Machine-learning estimates, not calculations

| formula | case | theory | remark | result |
|---|---|---|---|---|
| baddeleyite-type HfO2 | F_i interstitial next to a nickel interstitial | ML-HSE06 | shallow levels aren't counted | E_C − ε(-2/-3) 0.09 eV |
| 4H-SiC | first-neighbour pair formed by the Te-on-Si substitution and C substituting for Si | surrogate HSE06 | - | E_B (neutral) 0.68 eV |